Machine-learning estimates, not calculations

{"compound": "monoclinic IGZO", "space_group": "P2/m", "system": "Hf-Nb pair (HfIn–NbIn), chemically ordered alloy", "method": "ML-HSE06", "binding energy (positive if they attract) (Hf_In(+1) + Nb_In(+2) → Hf_In–Nb_In(+3)) [eV]": -0.32}
{"compound": "w-aluminum nitride", "system": "Li-Ni pair (Li_Al–Ni_i)", "method": "ML-HSE06", "remark": "shallow levels aren't counted", "transition level above valence band (+2/+1) [eV]": 0.07}
{"compound": "orthorhombic yttrium fluoride", "space_group": "Pnma", "system": "Co_i diffusion, +3 charge state", "method": "surrogate r2SCAN", "migration barrier [eV]": 2.04}
{"compound": "beta-silicon nitride", "space_group": "P6_3/m", "system": "Y-H pair (Y_Si–H_i)", "method": "ML-predicted HSE06", "remark": "shallow levels aren't counted", "transition level below conduction band (+1/0) [eV]": 5.65}
{"compound": "monoclinic gallium oxide", "system": "F-Ga pair (F_O–Ga_i)", "method": "ML-HSE06", "remark": "shallow levels aren't counted", "transition level above valence band (+2/0) [eV]": 3.97}
{"compound": "cubic carbon", "space_group": "Fd-3m", "system": "Ag-Be pair (Ag_C–Be_i)", "method": "ML-estimated HSE06", "remark": "shallow levels aren't counted", "transition level above valence band (-1/-2) [eV]": 4.11}
{"compound": "2H-MoS2", "space_group": "P63/mmc", "system": "C on S's site next to interstitial Li", "method": "ML-estimated HSE06", "binding energy (positive if they attract) (C_S(0) + Li_i(+1) → C_S–Li_i(+1)) [eV]": 0.37}
{"compound": "HfSiO4", "space_group": "I41/amd", "system": "Mg on Si's site next to Y on Hf's site", "method": "ML-estimated HSE06", "binding energy (positive if they attract) (Mg_Si(+1) + Y_Hf(0) → Mg_Si–Y_Hf(+1)) [eV]": 0.73}
{"compound": "alpha-quartz silica", "space_group": "P3_221", "system": "Lu substituting for Si paired with a vanadium interstitial defect", "method": "estimated HSE06", "binding energy (positive if they attract) (Fermi level at mid-gap) [eV]": 2.13}
{"compound": "3C-silicon carbide", "space_group": "F-43m", "system": "Hf_i diffusion, neutral", "method": "ML-estimated HSE06", "migration barrier [eV]": 1.63}
{"compound": "bixbyite In2O3", "space_group": "Ia-3", "system": "vacancy of In next to interstitial Na", "method": "ML-HSE06", "binding energy (positive if they attract) (v_In(-3) + Na_i(+1) → v_In–Na_i(-2)) [eV]": 2.45}
{"compound": "θ-alumina", "system": "As-Ti pair (AsAl–TiAl)", "method": "surrogate HSE06", "remark": "shallow levels aren't counted", "transition level above valence band (0/-1) [eV]": 5.59}
{"compound": "diamond cubic Si", "space_group": "Fd-3m", "system": "As on Si's site next to interstitial Li", "method": "estimated HSE06", "binding energy (positive if they attract) (Fermi level at the valence band's top) [eV]": -0.47}
{"compound": "zinc-blende SiGe", "space_group": "F-43m", "system": "N-Li pair (N_Ge–Li_i), chemically ordered alloy", "method": "surrogate HSE06", "binding energy (positive if they attract) (Fermi level at the conduction band's bottom) [eV]": 1.01}
{"compound": "HfO2", "space_group": "Pca21", "system": "Mo on Hf's site next to Si on Hf's site", "method": "surrogate HSE06", "binding energy (positive if they attract) (Mo_Hf(+1) + Si_Hf(0) → Mo_Hf–Si_Hf(+1)) [eV]": 0.4}
{"compound": "diamond-cubic germanium", "space_group": "Fd-3m", "system": "H-Li pair (H_i–Li_i)", "method": "ML-HSE06", "binding energy (positive if they attract) (between neutral defects) [eV]": 1.44}